# Estimates from a network trained on simulations (not simulated directly)

Formula  Space group  System  Functional  Remark  Result
orthorhombic BaCuScSe3  Pbcn, orthorhombic  substitutional Sb impurity at the Se site, at the defect's most favorable μ limit  ML-r2SCAN+rVV10 with HSE06 band edges  further charges may be stable  defect formation enthalpy with the Fermi energy at midgap 1.4 eV
tetragonal YbZn11  I4_1/amd, tetragonal  -  ML-r2SCAN meta-GGA  -  formation energy per atom -0.2 eV/atom